Learned estimates of DFT results for materials that may not exist:

We ran an ML model of a dielectric-dependent hybrid + SOC on Ba0.5Sr0.5HfO3/PbSn0.75Ti0.25O3 grown on KTaO3(001) (remark: this method failed a lab check) and found that its valence band offset of Ba0.5Sr0.5HfO3 with respect to PbSn0.75Ti0.25O3 is -1.0 eV.